Approximate values from a learned model.

ML-r2SCAN, quasi-harmonic to first order run on TaLa2KO6 [P2_1/c] finished: r2SCAN-calculated average linear thermal expansivity at room temperature = 9.9 10⁻⁶/K
ML-r2SCAN, quasi-harmonic to first order run on Zr3Au [Pm-3n] finished: r2SCAN-calculated average linear thermal expansivity at room temperature = 8.1 10⁻⁶/K
ML-r2SCAN, quasi-harmonic to first order run on Al5Ag3Ca [Cmcm] finished: r2SCAN-calculated average linear thermal expansivity at room temperature = 15.2 10⁻⁶/K
ML-r2SCAN, quasi-harmonic to first order run on Sr2PdC6H3 [P-3c1] finished: r2SCAN-calculated average linear thermal expansivity at room temperature = 12.7 10⁻⁶/K